# A fitted model's guesses for materials that may not exist (not calculations)

At the ML-HSE06+SOC level, the InxAl1−xP (x = 0.125)/Ge heterojunction grown on GaAs(001) (remark: this method failed a lab check) shows a hole barrier from the first layer into the second of -1.47 eV.